Neural-network predictions for possibly hypothetical materials (not simulated directly).

Compound; Symmetry; System; Theory; Remark; Transition level above valence band (+1/0) [eV]
Mg2GeO4; P-3m1; Al on Mg's site; ML-DD-RSH-CAM; further charges may be stable; 7.1
monoclinic Hf2GeS6; C2/m, No. 12; native Hf interstitial; ML-r2SCAN+rVV10 with HSE06 band edges; further charges may be stable; 1.3
orthorhombic ZrInCuSe3; Cmcm, No. 63; Ca dopant on an In site; ML-r2SCAN with HSE06 band edges; further charges may be stable; 0.8
monoclinic Al2GaP3; Cc, No. 9; native Al interstitial; ML-r2SCAN with HSE06 band edges; further charges may be stable; 2.2
CdAl4As4Se; R3m; Zn on Al's site; ML-HSE; further charges may be stable; 0.1
monoclinic Na3InZrSiO12P2; Cc, No. 9; vacant O site; ML-r2SCAN with HSE06 band edges; further charges may be stable; 3.4
trigonal TcTl2F6; P-3m1, No. 164; vacant Tc site; ML-HSE; further charges may be stable; 0.9
triclinic Hf3Y4O12; P-1, No. 2; Ti dopant on an Y site; ML-HSE; further charges may be stable; 3.8
Ba3(BO3)P; P63/mmc; O vacancy; ML-HSE; further charges may be stable; 0.8
Ag2Pt(SeO3)2F2; Cmce; O vacancy; ML-HSE; further charges may be stable; 0.9
tetragonal PbGeO4; I-4, No. 82; N dopant on an O site; ML-HSE; further charges may be stable; 1.3
ScAsTe; Pnma; interstitial Sc; ML-r2SCAN+rVV10 with HSE06 band edges; further charges may be stable; 0.4
monoclinic PuNpLi2S4; P2/m, No. 10; Br dopant on a S site; ML-DD-RSH-CAM; further charges may be stable; 1.4
tetragonal InZn2CuS4; I-42m, No. 121; Mg dopant on a Cu site; ML-HSE; further charges may be stable; 2.0
tetragonal Au2Sr4BaO8; I4/mmm, No. 139; H interstitial defect; ML-r2SCAN with HSE06 band edges; further charges may be stable; 2.1
rhombohedral Bi2Nb2BaP2O16; R3, No. 146; W dopant on a Nb site; ML-HSE; further charges may be stable; 2.6
P-phase MoCu2S4; -; Mg dopant on a Cu site; ML-r2SCAN+rVV10 with HSE06 band edges; further charges may be stable; 1.0
cubic PrNaTe2; Fd-3m, No. 227; Tm dopant on a Pr site; ML-r2SCAN+rVV10 with HSE06 band edges; "further charges may be stable; 4f levels left out"; 0.0
tetragonal BaGe2P2; P42mc, No. 105; S dopant on a P site; ML-HSE; further charges may be stable; 1.2
monoclinic Ca8Ge11OsO32; C2/m, No. 12; vacant O site; ML-r2SCAN with HSE06 band edges; further charges may be stable; 1.5
rhombohedral SnCdF6; R-3, No. 148; S dopant on a F site; ML-r2SCAN with HSE06 band edges; further charges may be stable; 3.2
rhombohedral CuSbS3; R-3, No. 148; Mg dopant on a Cu site; ML-HSE; further charges may be stable; 0.8
trigonal Cd7CaO8; P3m1, No. 156; F dopant on an O site; ML-r2SCAN with HSE06 band edges; further charges may be stable; 1.5
hexagonal WTe2; P-6m2, No. 187; Te on the W site; ML-r2SCAN+rVV10 with HSE06 band edges; further charges may be stable; 0.3